Surrogate-model predictions

cubic CuI(110) covered by cubic Ir(111) was studied in surrogate r2SCAN+rVV10 (remark: this method failed a lab check: work of separation), where its work of separation equals 1.37 J/m².

orthorhombic Si2N2O(110) covered by orthorhombic SrSi6N8(010) was studied in surrogate r2SCAN+rVV10, where its work of separation equals 2.95 J/m².

Within surrogate r2SCAN+rVV10, cubic SrTl(111) covered by cubic Laves phase YNi2(111) is found to have a work of separation of 1.92 J/m².

Within surrogate r2SCAN+rVV10, bcc V(110) covered by trigonal Ta2C(01-11) is found to have a work of separation of 4.76 J/m².

orthorhombic Hf3AlN(001) covered by A15 Nb3Te(111) was studied in surrogate r2SCAN+rVV10, where its work of separation equals 3.3 J/m².

P4/nmm SnO(001) on Pbca PdS2(001) was studied in surrogate r2SCAN+rVV10, where its work of separation equals 0.41 J/m².

Within surrogate r2SCAN+rVV10, R-3m Bi3Se4(0001) on Cmcm TaB(001) is found to have a work of separation of 2.24 J/m².

Within surrogate r2SCAN+rVV10, P-3m1 Pr2O2S(0001) on Pnma ScAlO3(001) is found to have a work of separation of 1.38 J/m².

rhombohedral SbI3(0001) covered by bcc Mo(110) was studied in surrogate r2SCAN+rVV10 (remark: this method failed a lab check: work of separation), where its work of separation equals 1.72 J/m².

Within surrogate r2SCAN+rVV10, Cmcm ScGe(111) on Fm-3m NaCl(100) (remark: this method failed a lab check: work of separation) is found to have a work of separation of 0.28 J/m².

Cmcm NiB(010) on R-3m MoB2(10-11) was studied in surrogate r2SCAN+rVV10, where its work of separation equals 3.73 J/m².

Within surrogate r2SCAN+rVV10, P21/c MoO2(010) on Im-3m Fe(110) is found to have a work of separation of 2.66 J/m².

Within surrogate r2SCAN+rVV10, Cmcm CaAg(111) on P-3m1 Ta2C(01-11) is found to have a work of separation of 2.09 J/m².

Within surrogate r2SCAN+rVV10, rhombohedral GaF3(01-12) covered by B2 HoRh(110) (remark: this method failed a lab check: work of separation) is found to have a work of separation of 1.93 J/m².

rhombohedral Al4C3(0001) covered by cubic AuZn(111) was studied in surrogate r2SCAN+rVV10 (remark: this method failed a lab check: work of separation), where its work of separation equals 1.3 J/m².

Pnma NiGe(011) on Fm-3m TbAs(100) was studied in surrogate r2SCAN+rVV10, where its work of separation equals 1.34 J/m².

Within surrogate r2SCAN+rVV10, Fm-3m ScS(100) on P21/c LaTaO4(001) (remark: this method failed a lab check: work of separation) is found to have a work of separation of 1.04 J/m².

Within surrogate r2SCAN+rVV10, orthorhombic Bi2TeO5(100) covered by monoclinic NbAs2(20-1) (remark: this method failed a lab check: work of separation) is found to have a work of separation of 0.53 J/m².

P-6m2 MoP(0001) on P4/mmm FePt(001) was studied in surrogate r2SCAN+rVV10, where its work of separation equals 5.53 J/m².

Within surrogate r2SCAN+rVV10, orthorhombic ScGe2(001) covered by cubic YMg(100) is found to have a work of separation of 2.68 J/m².

Within surrogate r2SCAN+rVV10, I4/mcm Hf2Ge(112) on Pm-3m TiRu(100) is found to have a work of separation of 4.66 J/m².

Within surrogate r2SCAN+rVV10, cubic PtAl(100) covered by tetragonal TiAl(101) is found to have a work of separation of 3.4 J/m².

orthorhombic BaZnF4(010) covered by rhombohedral Ni3S2(10-11) was studied in surrogate r2SCAN+rVV10 (remark: this method failed a lab check: work of separation), where its work of separation equals 0.38 J/m².

Within surrogate r2SCAN+rVV10, trigonal Ti2O(01-11) covered by β-Mo2N(101) is found to have a work of separation of 3.7 J/m².

tetragonal Pd4S(100) covered by orthorhombic HfSi(110) was studied in surrogate r2SCAN+rVV10, where its work of separation equals 4.02 J/m².

orthorhombic antiperovskite Ba3GeO(010) covered by tetragonal YSi2(101) was studied in surrogate r2SCAN+rVV10 (remark: this method failed a lab check: work of separation), where its work of separation equals 1.49 J/m².

tetragonal Pb2ZrTiO6(110) [perovskite (100)] covered by orthorhombic CoGe2(110) was studied in surrogate r2SCAN+rVV10 (remark: this method failed a lab check: work of separation), where its work of separation equals 1.39 J/m².

Fm-3m NdSe(100) on Fd-3m TiW(100) [bcc (100)] was studied in surrogate r2SCAN+rVV10, where its work of separation equals 1.93 J/m².

α-W(111) covered by trigonal Sb2Te(0001) was studied in surrogate r2SCAN+rVV10, where its work of separation equals 2.96 J/m².

Pm-3m YMg(100) on Cmmm Ta5B6(010) was studied in surrogate r2SCAN+rVV10, where its work of separation equals 3.63 J/m².

the interface between La(001) and Al-terminated V2AlC(0001) was studied in surrogate r2SCAN+rVV10 (remark: this method has passed no lab check, and failed one on pairs that react), where its work of separation equals 2.24 J/m².

orthorhombic ZrGe2(021) covered by hexagonal Ti(10-11) was studied in surrogate r2SCAN+rVV10, where its work of separation equals 3.72 J/m².